Machine-learning estimates, not calculations

ML-HSE06 predicts that interstitial H adjacent to an extra Cu atom between lattice sites in 3C-SiC [F-43m] has a neutral-state association energy of 2.11 eV.
ML-HSE06 gives the nearest-neighbour pair of Br occupying one O site and an empty O lattice site in monoclinic HfO2 [P21/c] a binding energy (positive if they attract) (Br_O(-1) + v_O(0) → Br_O–v_O(-1)) of 1.12 eV.